Q: What does ML-r2SCAN give for Sr2CaO4 (I4/mmm)?
A: The formation energy is -2.56 eV/atom.

Task: estimate the ML-r2SCAN result for Y6NiBi2 (P-62m).
Answer: formation energy -0.61 eV/atom

Task: estimate the ML-r2SCAN+rVV10 result for CrSiTeO8 (P21/c).
Answer: formation energy -1.77 eV/atom

Q: What does ML-r2SCAN give for Mg2PdB6 (Pbam)?
A: The formation energy is -0.21 eV/atom.

Task: estimate the ML-r2SCAN+rVV10 result for GaC4N2H4Cl3 (C2/c).
Answer: formation energy -0.45 eV/atom

Task: estimate the ML-r2SCAN result for Ta7Mn8Nb8CoB32 (Pm).
Answer: formation energy -0.69 eV/atom

Q: What does ML-r2SCAN give for Pm3Ge5 (Fdd2)?
A: The formation energy is -0.80 eV/atom.

Q: What does ML-r2SCAN give for Mg2TiSiN2 (Cmcm)?
A: The formation energy is -1.02 eV/atom.

Q: What does ML-r2SCAN+rVV10 give for Ca3Ag2Sn2P4 (P-3m1)?
A: The formation energy is -0.74 eV/atom.

Task: estimate the ML-r2SCAN result for LaScAuCN (C2/c).
Answer: formation energy -1.02 eV/atom

Task: estimate the ML-r2SCAN result for Cr4RhIr3 (Pmma).
Answer: formation energy -0.21 eV/atom

Task: estimate the ML-r2SCAN+rVV10 result for GaZrBr5 (C2/c).
Answer: formation energy -1.29 eV/atom